Rough figures, taken from calculations and perturbed at random.

Approximate DFT-HSE06 puts the pair binding energy (> 0 is attractive) for neutral defects for the (F_i + Pt_Si) complex in Si at 1.3 eV.
Turning to the (H_i + Si_Al) complex in AlAs, the approximate DFT-HSE06 pair binding energy (> 0 is attractive) for neutral defects amounts to 2.0 eV.
For the pair binding energy (> 0 is attractive) for neutral defects for the (Ti_Si + Si_C) complex in 4H-SiC (P6_3mc, #186), the approximate DFT-HSE06 value is about 0.11 eV.
Applied to the (F_i + C_Si) complex in zinc-blende SiGe (an ordered alloy) (remark: the host may rearrange around C_Si–F_i(0); C_Si(0) can rearrange into a lower defect; F_i can rearrange into a lower defect), approximate DFT-HSE06 gives the pair binding energy (> 0 is attractive) for neutral defects as 0.18 eV.
At the approximate DFT-HSE06 level, the pair binding energy (> 0 is attractive) for neutral defects for the (Li_Mg + Li_Mg) complex in MgO is 0.5 eV.
For the (Va_Sr + Va_O) complex in tetragonal SrTiO3 (remark: sensitive to the host's soft mode; the perfect host can distort, which the reference lacks; the host may rearrange around v_Sr(0)), we find the approximate DFT-HSE06 pair binding energy (> 0 is attractive) for neutral defects to be about 6.18 eV.
Approximate DFT-HSE06 predicts the pair binding energy (> 0 is attractive) for neutral defects for C on O's site next to Sr on Hf's site in HfO2 (Pca21) to be 4.99 eV.
The pair binding energy (> 0 is attractive) for neutral defects that approximate DFT-HSE06 assigns to Ca on Al's site next to Hf on Al's site in wurtzite AlN (P63mc) is about 3.96 eV.
With the approximate DFT-HSE06 functional, the pair binding energy (> 0 is attractive) for neutral defects for the (Si_i + In_Si) complex in Si works out to 1.1 eV.
The approximate DFT-HSE06 pair binding energy (> 0 is attractive) for neutral defects for the (Ga_Ge + B_Ge) complex in Ge is about -0.49 eV.
For the (Va_Te + P_Te) complex in CdTe, the pair binding energy (> 0 is attractive) for neutral defects at the approximate DFT-HSE06 level of theory is 1.06 eV.
Modelling the (N_O + Ga_Sn) complex in alpha-SnO with approximate DFT-HSE06, one finds that the pair binding energy (> 0 is attractive) for neutral defects is 0.50 eV.
